{"formula": "bilayer TaCoTe3", "xc": "ML-r2SCAN+rVV10", "remark": "this method failed a lab check", "ideal work of separation [J/m²]": 0.339}
{"formula": "bilayer of SbPO3", "xc": "ML-r2SCAN+rVV10", "remark": "this method failed a lab check", "ideal work of separation [J/m²]": 0.316}